Output of a DFT surrogate (not simulated directly).

We ran ML-r2SCAN+rVV10 and r2SCAN on strontium thallium arsenide (Sr3TlAs3) (Pnma, no. 62) and found that its electron Frohlich coupling is 0.71.
We ran ML-r²SCAN on Lu3NbO7 (C2221) and found that its electron Frohlich coupling is 3.64.
We ran ML-r²SCAN on sodium dihydrogen phosphate (Fdd2, no. 43) and found that its electron Frohlich coupling is 2.66.
When Bi2TeSe2 (R3m, no. 160) is calculated with ML-r2SCAN+rVV10 and r2SCAN, the electron Frohlich coupling is 0.44.
When Ca3K2Fr4Ge3O12 (I4/mmm, no. 139) is calculated with ML-r²SCAN, the electron Frohlich coupling is 2.66.
We ran ML-r²SCAN on strontium indium protactinium oxide (Sr2InPaO6) (P6_3mc, no. 186) and found that its electron Frohlich coupling is 9.1.
We ran ML-r²SCAN on Sc2MgSi2O8 (P2_1/c, no. 14) and found that its electron Frohlich coupling is 6.3.
When barium tin oxide (Ba6SnO8) (Fm-3m, no. 225) is calculated with ML-r²SCAN, the electron Frohlich coupling is 2.51.
We ran ML-r2SCAN+rVV10 and r2SCAN on barium silver telluride (Ba2Ag2Te3) (C2/m, no. 12) and found that its electron Frohlich coupling is 1.18.
When aluminum rhodium oxide (AlRhO3) (R-3, no. 148) is calculated with ML-r²SCAN, the electron Frohlich coupling is 1.31.
When LuScAs2O6 (Fdd2) is calculated with ML-r²SCAN, the electron Frohlich coupling is 2.97.
We ran ML-r2SCAN+rVV10 and r2SCAN on ordered Mg0.5Zn0.5Te (Pm, no. 6) and found that its electron Frohlich coupling is 0.47.